Surrogate-model predictions

ML-predicted HSE06 gives a complex of a Ta_Si substitution and a C interstitial in 4H-SiC (remark: shallow levels aren't counted) a transition level above valence band (0/-1) of 2.11 eV.